* Hf2Pd/ZnO(10-10): ML-r²SCAN specific interfacial energy -3.6 J m-2